Rough figures, taken from calculations and perturbed at random.

The approximate HSE result for the (1+/0) donor level below the conduction band of Ti on the Mg site adjacent to Sc on the Mg site in periclase (MgO) is about 0.6 eV.
For a system consisting of P on the Se site adjacent to O on the Se site in 2H-WSe2, the approximate HSE (0/1-) acceptor level below the conduction band is 1.02 eV.
With the approximate HSE functional, the (0/1-) acceptor level below the conduction band for N on the O site in theta-Al2O3 works out to 3.93 eV.
The (1+/0) donor level below the conduction band that approximate HSE assigns to Ga on the Zn site adjacent to Cu on the Zn site in B4 ZnO is about 0.30 eV.
System: Li on the Ga site adjacent to In on the Ga site in beta-Ga2O3 (C2/m) (remark: the host may rearrange around In_Ga–Li_Ga(+2); the host may rearrange around In_Ga–Li_Ga(+1)); functional: approximate HSE; (2+/1+) double donor level below the conduction band: 3.25 eV.
Modelling F on O's site next to Zr on Si's site in alpha-quartz SiO2 (P3221) with approximate HSE, one finds that the (1+/1-) transition level below the conduction band is 2.76 eV.
The table lists the approximate HSE (1+/0) donor level below the conduction band for Zr on the Si site adjacent to Hf on the Si site in low quartz (SiO2) as 7.08 eV.
In the approximate HSE description of Li on the Al site in wurtzite AlN (P63mc), the (0/1-) acceptor level below the conduction band is 5.03 eV.
In the case of a vacancy of Sr next to interstitial H in tetragonal SrTiO3 (I4/mcm) (remark: sensitive to the host's soft mode; the perfect host can distort, which the reference lacks; the host may rearrange around v_Sr–H_i(+1)), the (1+/1-) transition level below the conduction band from approximate HSE is about 2.82 eV.
In approximate HSE, the (1-/2-) double acceptor level below the conduction band associated with Mg on Hf's site next to interstitial Li in monoclinic HfO2 (P21/c) (remark: at or just beyond a band edge in HSE06) is about -0.10 eV.
